Estimates, from a fitted model

For each compound: ML-estimated band gap [eV]; ML-estimated Debye temperature [K]
CuIn3Rb2Se6 is 1.59 174
Pc IrLi2O4Zn is 0.54 400
R-3 Co0.6Ni5.4Ge6H12O24 is 3.73 490
I4_1/a NaB3P2S9.8O0.2 is 3.42 257
Ga1.9Sb0.1Se0.3 is 0.89 247
R-3m La2GeI1.96F0.04 is 0.51 162
Pb0.4Ba0.3Sr0.3W0.95Cr0.05O4 is 3.67 266
Cu2O4Pd is 1.02 352
CuBi0.99Sb0.01P2Se6 is 1.24 176
Ga6La4Se15Si3Te6 is 1.81 202
Br4Cs2I2Ir is 1.65 103
Gd12Ba8Al10O41 is 5.81 446
Ti0.8Zr0.2Se2 is 0.11 231
Cu4S16Sb7 is 1.12 221
Ag3DyK2Te4 is 1.34 157
Ba0.2Sr0.8As4O11 is 4.33 385